La2CuFeO6 (R-3, #148) was studied in ML-r²SCAN+U and HSE06, where its static dielectric constant κ equals 31.7.
Ca2HgGe (Fm-3m) was studied in ML-hybrid DFT (HSE06), where its predicted E_g equals 0.09 eV.
Rh3Se5 (P1) was studied in ML-DFT (r2SCAN), where its rigidity modulus equals 50 GPa.
monolayer SnO on HfTe2 was studied in ML-r²SCAN+rVV10 with HSE06 band edges (remark: this method failed a lab check), where its n-type SBH equals 2.63 eV.
Mn3VSe8 (C2) was studied in ML-DFT (r2SCAN), where its predicted E_g equals 0.00 eV.
the HfWAl3 (001) surface (Cmcm, #63) was studied in ML-RPBE, where its CO adsorption energy using the revised PBE functional of Hammer, Hansen and Nørskov equals -1.88 eV.
Cs2BaW2O8 (R-3m, #166) was studied in ML-r²SCAN, quasi-harmonic to first order, where its α_V/3 at 300 K (r2SCAN) equals 20.1 ppm/°C.
Zr3Hf on an Al2O3 substrate was studied in ML-DFT (r2SCAN) (remark: a learned potential made the glass; this method failed a lab check), where its effective work function (EWF) equals 3.69 eV.
Within ML-DFT (r2SCAN), Pb2UO2(PO4)2 (P-1, #2) is found to have a heat of formation of -2.48 eV per atom.
the Sc2Pd3Si5 (121) surface (Ibam, #72) was studied in ML-DFT (r2SCAN), where its surface energy γ equals 1.15 J m-2.
Within ML-r²SCAN+rVV10 with HSE06 band edges, a TaC(100) contact to 1L PbI2 (remark: this method failed a lab check) is found to have an n-type SBH of -0.49 eV.
La6Ti3S14 (C2) was studied in ML-hybrid DFT (HSE06), where its high-frequency dielectric constant ε_∞ equals 7.79.